Q: What does ML-r²SCAN give for LaGaFe4Cu4Ni [C2/m]?
A: The minimum plasma frequency is 2.53 eV.